At the ML-r2SCAN+rVV10 level, Cs5AtCl4 [I4/m] shows an effective mass of electrons of 0.39 m0.
According to ML-r2SCAN+rVV10, HfSe2 (0001)/Si (110), lattice match 2 (remark: this method failed a lab check) has an ideal work of separation of 0.40 J m-2.